Machine-learning estimates, not calculations

Within surrogate r²SCAN+rVV10, Pnma Ru2Si(010) on Imm2 Cu2SnTe3(010) is found to have a work of interfacial separation of 1.89 J/m².
hexagonal Zr5Si3(10-10) with a NiAs-type RhTe(10-10) overlayer was studied in surrogate r²SCAN+rVV10, where its work of interfacial separation equals 2.75 J/m².
R-3m Bi(01-15) on R-3 CaSnF6(11-20) was studied in surrogate r²SCAN+rVV10 (remark: this method failed a lab check: work of separation), where its work of interfacial separation equals 0.31 J/m².
CsCl-type YAg(100) with a hexagonal MnSb(10-10) overlayer was studied in surrogate r²SCAN+rVV10, where its work of interfacial separation equals 2.34 J/m².
rhombohedral Pd20Te7(11-20) with a cubic MgPd(110) overlayer was studied in surrogate r²SCAN+rVV10, where its work of interfacial separation equals 2.33 J/m².
the TiSi2(001) (C49 structure)–Re(0001) interface was studied in surrogate r²SCAN+rVV10 (remark: this method has passed no lab check, and failed one on pairs that react), where its work of separation (WoS) equals 4.01 J/m².
Within surrogate r²SCAN+rVV10, trigonal SiTe2(01-11) with a B2 HoHg(100) overlayer is found to have a work of interfacial separation of 2.65 J/m².
Within surrogate r²SCAN+rVV10, fcc Cu(100) with a cubic YIr2(110) overlayer is found to have a work of interfacial separation of 3.7 J/m².